Machine-learning estimates, not calculations

Compound	Symmetry	System	Theory	Result
sinoite (Si2N2O)	-	Cr_i–In_Si pair	estimated DFT-HSE06	pairing energy (positive if bound) for (In_Si–Cr_i)^2- from In_Si^- + Cr_i^- -0.15 eV
InGaZnO4	P2/m, monoclinic	Be_i–Sr_Zn pair, long-range-ordered alloy	ML-predicted DFT-HSE06	pairing energy (positive if bound) for (Sr_Zn–Be_i)^2+ from Sr_Zn^0 + Be_i^2+ 0.15 eV
ferroelectric orthorhombic HfO2	-	N_i–Fe_i pair	ML-estimated DFT-HSE06	pairing energy (positive if bound) for (Fe_i–N_i)^6+ from Fe_i^3+ + N_i^3+ -1.13 eV
AlN	-	N_i–Mg_Al pair	surrogate DFT-HSE06	pairing energy (positive if bound) for Fermi energy at mid-gap 0.36 eV
ZnO	-	N_O–F_O pair	ML-estimated DFT-HSE06	pairing energy (positive if bound) for (F_O–N_O)^0 from F_O^+ + N_O^- 0.58 eV
α-quartz SiO2	-	F_i–V_O pair	estimated DFT-HSE06	pairing energy (positive if bound) for (V_O–F_i)^+ from V_O^2+ + F_i^- 4.79 eV
α-Al2O3	R-3c, rhombohedral	V_O–Li_Al pair	ML-predicted DFT-HSE06	pairing energy (positive if bound) for (Li_Al–V_O)^+ from Li_Al^- + V_O^2+ 1.91 eV
2H-MoS2	P63/mmc	Te on S's site next to W on Mo's site	estimated DFT-HSE06	pairing energy (positive if bound) for (Te_S–W_Mo)^0 from Te_S^0 + W_Mo^0 -0.04 eV
α-quartz GeO2	-	B_Ge–Ag_Ge pair	ML-predicted DFT-HSE06	pairing energy (positive if bound) for neutral pair from neutral constituents 1.53 eV
anatase TiO2	-	H_i–Zn_Ti pair	ML-predicted DFT-HSE06	pairing energy (positive if bound) for Fermi energy at the conduction band edge 0.45 eV
MgO	-	Re_Mg–B_Mg pair	ML-estimated DFT-HSE06	pairing energy (positive if bound) for (B_Mg–Re_Mg)^2- from B_Mg^- + Re_Mg^- 1.7 eV
c-BN	-	K_i–V_N pair	surrogate DFT-HSE06	pairing energy (positive if bound) for neutral pair from neutral constituents 4.25 eV
monoclinic ZrO2	P21/c	Zn on Zr's site next to interstitial H	estimated DFT-HSE06	pairing energy (positive if bound) for neutral pair from neutral constituents 4.68 eV
ZnSe	-	O_Se–Cu_Zn pair	ML-predicted DFT-HSE06	pairing energy (positive if bound) for (Cu_Zn–O_Se)^0 from Cu_Zn^0 + O_Se^0 0.22 eV
Si	-	Cu_i–N_Si pair	surrogate DFT-HSE06	pairing energy (positive if bound) for Fermi energy at the valence band edge 0.12 eV
2H-WSe2	-	Ga_W–Cl_Se pair	ML-DFT-HSE06	pairing energy (positive if bound) for Fermi energy at the conduction band edge 1.63 eV
bixbyite In2O3	-	Zr_In–B_In pair	estimated DFT-HSE06	pairing energy (positive if bound) for Fermi energy at mid-gap 0.19 eV
GaSb	-	Cu_i–Be_Ga pair	surrogate DFT-HSE06	pairing energy (positive if bound) for (Be_Ga–Cu_i)^0 from Be_Ga^- + Cu_i^+ 0.36 eV
4H-SiC	P63mc	Cr on Si's site next to Si on C's site	surrogate DFT-HSE06	pairing energy (positive if bound) for (Cr_Si–Si_C)^- from Cr_Si^- + Si_C^0 0.59 eV
diamond (C)	-	vanadium interstitial defect next to a nitrogen substitutional	ML-predicted DFT-HSE06	pairing energy (positive if bound) for Fermi energy at mid-gap 2.26 eV
antiferrodistortive SrTiO3	-	V_Ti–As_Sr pair	ML-estimated DFT-HSE06	pairing energy (positive if bound) for (As_Sr–V_Ti)^- from As_Sr^3+ + V_Ti^4- 1.17 eV
hafnon (HfSiO4)	-	Ni_i–V_Si pair	ML-predicted DFT-HSE06	pairing energy (positive if bound) for (V_Si–Ni_i)^3+ from V_Si^0 + Ni_i^3+ 3.23 eV
GaN	-	Fe_Ga–Cl_N pair	ML-DFT-HSE06	pairing energy (positive if bound) for neutral pair from neutral constituents 1.81 eV
zinc-blende BAs	-	Na_i–Se_As pair	estimated DFT-HSE06	pairing energy (positive if bound) for (Se_As–Na_i)^2+ from Se_As^+ + Na_i^+ -0.54 eV
rhombohedral LaAlO3	R-3c	Ga on La's site next to Ti on Al's site	ML-DFT-HSE06	pairing energy (positive if bound) for Fermi energy at mid-gap 0.26 eV
wurtzite BeO	P63mc, hexagonal	V_Be–P_O pair	ML-DFT-HSE06	pairing energy (positive if bound) for Fermi energy at the conduction band edge -0.57 eV
2H-WS2	-	Ga_S–Cd_W pair	ML-DFT-HSE06	pairing energy (positive if bound) for neutral pair from neutral constituents 1.6 eV
Ge	-	Zn_Ge–P_Ge pair	ML-estimated DFT-HSE06	pairing energy (positive if bound) for (P_Ge–Zn_Ge)^- from P_Ge^+ + Zn_Ge^2- 0.9 eV
CdTe	-	Cr_i–C_Te pair	ML-predicted DFT-HSE06	pairing energy (positive if bound) for (C_Te–Cr_i)^0 from C_Te^2- + Cr_i^2+ 1.76 eV
HfZrO4	Pc, monoclinic	V_Hf–W_Zr pair, long-range-ordered alloy	surrogate DFT-HSE06	pairing energy (positive if bound) for (W_Zr–V_Hf)^+ from W_Zr^2+ + V_Hf^- 0.79 eV
beta-Si3N4	-	V_Si–Ga_Si pair	ML-predicted DFT-HSE06	pairing energy (positive if bound) for (Ga_Si–V_Si)^0 from Ga_Si^0 + V_Si^0 0.87 eV
GaAs	-	S_As–C_Ga pair	ML-estimated DFT-HSE06	pairing energy (positive if bound) for neutral pair from neutral constituents 1.17 eV